Surrogate-model predictions

fcc Co(110)/pyrochlore Ca2Ta2O7(110) interface | ML-predicted r²SCAN+rVV10 (remark: this method failed a lab check: work of separation) | work of separation: 0.9 J/m²
cubic ThN(100)/tetragonal NbP(001) interface | ML-predicted r²SCAN+rVV10 | work of separation: 2.6 J/m²
Ag(001)/aluminium diboride-type YB2(10−11) interface | ML-predicted r²SCAN+rVV10 (remark: this method has passed no lab check, and failed one on pairs that react) | work of separation: 2 J/m²
I41/amd YVO4(100) on I4/mmm Ba2ZnN2(101) | ML-predicted r²SCAN+rVV10 | work of separation: 0.6 J/m²
tetragonal Pt3Ge(101)/cubic BaO(100) interface | ML-predicted r²SCAN+rVV10 (remark: this method failed a lab check: work of separation) | work of separation: 1.2 J/m²
P-62m Pd2Ge(11-21) on P63/mmc WSe2(0001) | ML-predicted r²SCAN+rVV10 (remark: this method failed a lab check: work of separation) | work of separation: 0.6 J/m²
Im-3m Ir3Ge7(110) on I4/m Nb5Te4(110) | ML-predicted r²SCAN+rVV10 | work of separation: 1.4 J/m²
orthorhombic NiGe(001)/monoclinic NbTe2(10-1) interface | ML-predicted r²SCAN+rVV10 | work of separation: 0.7 J/m²
Pm-3m HoTl(110) on P63mc MgTe(11-20) | ML-predicted r²SCAN+rVV10 (remark: this method failed a lab check: work of separation) | work of separation: 0.9 J/m²
SiO2(100) (I-42d)/rock-salt TbN(100) interface | ML-predicted r²SCAN+rVV10 | work of separation: 1.6 J/m²
D03 Fe3Si(110)/fcc Au(110) interface | ML-predicted r²SCAN+rVV10 | work of separation: 3.1 J/m²
tetragonal W2B(101)/perovskite YCrO3(001) interface | ML-predicted r²SCAN+rVV10 (remark: this method failed a lab check: work of separation) | work of separation: 2.9 J/m²